Machine-learning estimates, not calculations

1. ZrO2 in P42/nmc, 0 state of interstitial Mn, tetragonal: estimated HSE06 energy barrier for diffusion (excluding formation) 1.65 eV